Rough figures, taken from calculations and perturbed at random

We ran approximate DFT-HSE06 on Br diffusing interstitially in rutile germanium dioxide (-1 charge state) and found that its migration barrier (in all three dimensions) is 0.74 eV.